| crystal | functional | remark | result |
|---|---|---|---|
| La2Ni3 contact on ZnSe (001) | ML-r2SCAN | - | interface energy -2.03 J/m2 |
| junction between In0.5625Al0.1875Ga0.25As0.5P0.5 and In0.8125Al0.1875As, pseudomorphic on InP(110) | ML-HSE06 + spin-orbit coupling | this method failed a lab check | conduction band offset ΔEc (positive if lower in In0.5625Al0.1875Ga0.25As0.5P0.5) -0.15 eV |